Surrogate-model predictions for materials that may not exist (not simulated directly).

Calculations on Al4Pd3ScCa2 (space group P-4m2) with ML-DFT-r2SCAN yield an energy of formation of -0.7 eV per atom.
With ML-r²SCAN with HSE06 band edges, we obtain for the ZrC/O-terminated diamond(100) interface (remark: this method failed a lab check) an electron barrier of 3.5 eV.
Calculations on a CuSe2(010)/ferroelectric orthorhombic HfO2(100) Schottky contact, lattice match 2 with ML-r²SCAN+rVV10 with HSE06 band edges (remark: this method failed a lab check) yield an electron barrier of 3.0 eV.
Calculations on Si on Ga's site in InGaP2 (space group I-42d) with ML-DD-RSH-CAM (remark: further charges may be stable) yield a transition level above valence band (+1/0) of 2.0 eV.
With ML-r²SCAN+U, we obtain for HfNiBi2O6 (space group P-1) an estimated band gap of 2.9 eV.
Calculations on La12Tb6Cr2CuNi6 (space group P4/mbm) with ML-DFT-r2SCAN (remark: 4f levels left out) yield an estimated band gap of 0.0 eV.
With ML-r²SCAN+rVV10, we obtain for CoAcSbO6 (space group C2) a shear modulus of 57 GPa.
With ML-r²SCAN+rVV10 with HSE06 band edges, we obtain for ZnTe(110)/ZnTe(110), lattice match 2 a valence offset (film less substrate) of 0.0 eV.